Estimated by a model fitted to DFT

A vacancy of O next to interstitial Ni in monoclinic HfO2 [P21/c] was studied in ML-HSE06, where its Eb (neutral defects, isolated defects minus complex) equals 1.09 eV.
Within ML-HSE06, the Si(Sn)–V(Sn) complex in rutile SnO2 [P42/mnm] (remark: shallow levels aren't counted) is found to have a (1-/3-) defect level above the top of the valence band of 2.3 eV.
The C(Ga)–Y(Ga) complex in CuAu-I ordered InGaAs2 [P-4m2] (ordered arrangement of the alloy atoms) was studied in ML-predicted HSE06, where its Eb (C(Ga)• + Y(Ga)× ⇌ (C(Ga)-Y(Ga))•, isolated defects minus complex) equals 0.31 eV.
The Sb(Si)–Si(C) complex in 4H-SiC was studied in estimated HSE06, where its Eb (Fermi level at the conduction band minimum, isolated defects minus complex) equals 0.16 eV.
Y on Al's site next to interstitial Cr in wurtzite AlN [P63mc] was studied in surrogate HSE06, where its Eb (Y(Al)× + Cr(i)•• ⇌ (Y(Al)-Cr(i))••, isolated defects minus complex) equals 0.36 eV.
Within estimated HSE06, the Zn(Si)–H(i) complex in alpha-quartz SiO2 [P3221] is found to have an Eb (Zn(Si)× + H(i)• ⇌ (Zn(Si)-H(i))•, isolated defects minus complex) of 1.26 eV.
Within ML-predicted HSE06, the Br(Te)–Cl(Te) complex in zinc-blende CdTe [F-43m] is found to have an Eb (Br(Te)• + Cl(Te)• ⇌ (Br(Te)-Cl(Te))••, isolated defects minus complex) of -0.1 eV.
The Se(O)–Ni(i) complex in theta-Al2O3 was studied in ML-predicted HSE06, where its Eb (Se(O)× + Ni(i)• ⇌ (Se(O)-Ni(i))•, isolated defects minus complex) equals 0.39 eV.
Within ML-predicted HSE06, the Cl(i)–H(i) complex in cubic Y2O3 (remark: shallow levels aren't counted) is found to have a (1+/0) defect level above the top of the valence band of 2.15 eV.
Within ML-HSE06, the Pt(C)–Te(C) complex in cubic diamond (C) is found to have an Eb (Pt(C)× + Te(C)• ⇌ (Pt(C)-Te(C))•, isolated defects minus complex) of 3.67 eV.
Within estimated HSE06, the Be(In)–Li(In) complex in cubic In2O3 is found to have an Eb (Be(In)• + Li(In)× ⇌ (Be(In)-Li(In))•, isolated defects minus complex) of 1.4 eV.
Within ML-predicted HSE06, In on Ga's site next to Re on Ga's site in zinc-blende GaAs [F-43m] (remark: shallow levels aren't counted) is found to have a (0/1-) defect level above the top of the valence band of 1.28 eV.